Surrogate-model predictions

rutile tin dioxide, nearest-neighbor Ti(Sn)–K(Sn) pair
functional: surrogate HSE06
remark: shallow levels aren't counted
ε(1−/2−) − Ev: 1.4 eV

polar orthorhombic hafnium oxide (#29), diffusion of interstitial iron, 2+ charge state
functional: ML-predicted r²SCAN
migration barrier: 2.37 eV

Si (Fd-3m), Cr migration by the vacancy mechanism, diamond-cubic, on Si's site, paired with a vacancy of Si, charge +3
functional: surrogate r²SCAN
migration barrier: 1.84 eV

α-quartz silica (#154), diffusion of the As(O)-V(O) complex, 1+ charge state
functional: ML-estimated HSE06
migration barrier: 4.04 eV

4H-silicon carbide (#186), diffusion of the Fe(Si)-V(Si) complex, neutral charge state
functional: estimated r²SCAN
migration barrier: 4.67 eV

alpha-alumina, nearest-neighbor Ti(Al)–Sn(Al) pair
functional: surrogate HSE06
binding energy of the complex (> 0 is attractive) for p-type limit, EF = Ev: -0.4 eV

zircon-type hafnium silicate, nearest-neighbor Ga(Si)–B(Hf) pair
functional: ML-estimated HSE06
binding energy of the complex (> 0 is attractive) for neutral pair from neutral constituents: 1.42 eV

boron nitride (BN) (#216), nearest-neighbor F(i)–O(N) pair
functional: ML-predicted HSE06
binding energy of the complex (> 0 is attractive) for (O(N)–F(i))^{0} formed from O(N)^{1+} + F(i)^{1-}: 2.03 eV

wurtzite ZnO (P63mc), O on Zn's site next to S on O's site
functional: estimated HSE06
remark: shallow levels aren't counted
ε(1+/0) − Ev: 1.12 eV

HfZrO4 (Pc), vacancy of Hf next to interstitial Co, an ordered alloy
functional: ML-HSE06
remark: shallow levels aren't counted
ε(1−/2−) − Ev: 2.32 eV

β-gallium oxide (#12), nearest-neighbor Ta(Ga)–N(O) pair
functional: estimated HSE06
binding energy of the complex (> 0 is attractive) for (N(O)–Ta(Ga))^{0} formed from N(O)^{1-} + Ta(Ga)^{1+}: 0.62 eV

wurtzite aluminum nitride, nearest-neighbor W(Al)–Ti(Al) pair
functional: ML-HSE06
remark: shallow levels aren't counted
Ec − ε(2+/1+): 2.79 eV

diamond-cubic Ge (Fd-3m), Pt on Ge's site next to interstitial Li
functional: ML-HSE06
binding energy of the complex (> 0 is attractive) for neutral pair from neutral constituents: 0.86 eV

zinc-blende indium phosphide (#216), nearest-neighbor Ta(In)–As(P) pair
functional: ML-estimated HSE06
binding energy of the complex (> 0 is attractive) for (As(P)–Ta(In))^{2+} formed from As(P)^{0} + Ta(In)^{2+}: 0.04 eV

zinc-blende ZnSe (#216), diffusion of the Ti(Zn)-V(Zn) complex, 3- charge state
functional: surrogate r²SCAN
migration barrier: 1.55 eV

zinc-blende ZnS (F-43m), Al on Zn's site next to interstitial Cu
functional: ML-HSE06
binding energy of the complex (> 0 is attractive) for neutral pair from neutral constituents: 1.43 eV

zinc-blende GaAs (F-43m), Lu on Ga's site next to interstitial Li
functional: surrogate HSE06
binding energy of the complex (> 0 is attractive) for neutral pair from neutral constituents: 0.09 eV

C (Fd-3m), S on C's site next to interstitial K
functional: ML-HSE06
binding energy of the complex (> 0 is attractive) for (S(C)–K(i))^{1+} formed from S(C)^{0} + K(i)^{1+}: 0.78 eV

zirconium silicate (ZrSiO4) (#141), nearest-neighbor Ge(Si)–Ba(Zr) pair
functional: ML-HSE06
remark: shallow levels aren't counted
ε(1+/0) − Ev: 0.47 eV

IGZO (InGaZnO4) (#10), nearest-neighbor V(Ga)–Ge(Ga) pair, chemically ordered alloy
functional: ML-HSE06
remark: shallow levels aren't counted
ε(1−/2−) − Ev: 1.31 eV

cuprite (cuprous oxide), nearest-neighbor H(i)–Co(i) pair
functional: ML-predicted HSE06
binding energy of the complex (> 0 is attractive) for (Co(i)–H(i))^{1+} formed from Co(i)^{1+} + H(i)^{0}: 0.78 eV

disilicon dinitride oxide (Si2N2O) (#36), nearest-neighbor Fe(Si)–C(N) pair
functional: ML-estimated HSE06
binding energy of the complex (> 0 is attractive) for (C(N)–Fe(Si))^{0} formed from C(N)^{0} + Fe(Si)^{0}: 0.59 eV

bixbyite yttrium oxide (#206), diffusion of interstitial chlorine, 1- charge state
functional: surrogate r²SCAN
migration barrier: 1.56 eV

ZrO2 (P42/nmc), W migration by the interstitial mechanism, tetragonal, charge +6
functional: ML-r²SCAN
migration barrier: 2.92 eV

CuAu-type In0.5Ga0.5As, nearest-neighbor W(Ga)–Ge(In) pair, chemically ordered alloy
functional: surrogate HSE06
binding energy of the complex (> 0 is attractive) for (Ge(In)–W(Ga))^{2+} formed from Ge(In)^{1+} + W(Ga)^{1+}: -0.28 eV

hexagonal La2O3 (P-3m1), Ba on La's site next to Re on La's site
functional: estimated HSE06
remark: shallow levels aren't counted
ε(3+/2+) − Ev: 1.76 eV